Rough figures, taken from calculations and perturbed at random.

What does approximate PBE0 give for the pair binding energy for C(O)′′ + P(Si)• → (C(O)-P(Si))′ (positive if bound) of a complex of C at the O position and P at the Si position (C(O)–P(Si)) in quartz (SiO₂) (P3₂21, #154) (remark: C_O–P_Si(-1) is lower with its parts further apart)? about 2.95 eV.
Question: For interstitial Cl diffusion in BAs (F4̄3m, #216, zinc-blende, q=-1), what is the migration barrier for 3D diffusion in approximate HSE06 hybrid DFT? Answer: about 2.1 eV.
In approximate r2SCAN meta-GGA, the E(solute at interface) − E(solute in bulk In₀.₅Al₀.₅As) associated with substitutional Cd on the Al, Ga or In site at the In₀.₅Al₀.₅As/In₀.₅Ga₀.₅As(001) heterointerface (0.72×10¹⁴ per cm²) is -0.07 eV.
With exchange and correlation described by approximate r2SCAN meta-GGA, the E(solute at interface) − E(solute in bulk InP) for S replacing As or P at the interface of In₀.₅Ga₀.₅As grown on InP(001) (0.72×10¹⁴ per cm²) is about -0.01 eV.
